La2Mn2VRu4C2N (Cmcm) by ML-r2SCAN → shear modulus G 79 GPa
triclinic C9H11N3O3S2 (P-1) by ML-r2SCAN+rVV10 → shear modulus G 6.3 GPa
trigonal Tb2CI2 (P-3m1) by ML-r2SCAN → shear modulus G 16.8 GPa
trigonal Sr2Ca3SF8 (P-3m1) by ML-r2SCAN → shear modulus G 36.0 GPa
orthorhombic ErAuGe2 (Immm) by ML-r2SCAN → shear modulus G 41.5 GPa
rhombohedral La2Ni3Rh (R-3m) by ML-r2SCAN → shear modulus G 29.8 GPa
K2PaNpO6 (Fm-3m) by ML-r2SCAN → shear modulus G 62 GPa
triclinic SbFS6 (P-1) by ML-r2SCAN+rVV10 → shear modulus G 8.1 GPa
tetragonal HfTi3In2 (P4mm) by ML-r2SCAN → shear modulus G 50 GPa
Rb2Zn3Mo6O16 (P-3m1) by ML-r2SCAN → shear modulus G 55 GPa
rhombohedral Rh3Zn2Ga2 (R-3m) by ML-r2SCAN → shear modulus G 54 GPa
orthorhombic Ba2CaPt (Pnna) by ML-r2SCAN → shear modulus G 8.6 GPa